Values estimated by a neural network for materials that may not exist (not simulated directly):

formula & symmetry & method & result \\
\hline
AsOs$_{3}$Sc$_{4}$ & Cmmm, orthorhombic & ML-r2SCAN meta-GGA & bulk modulus 155 GPa \\
PtTe$_{2}$ on an InGaP$_{2}$(001) substrate & - & ML-r2SCAN meta-GGA & interface energy 0.53 J/m² \\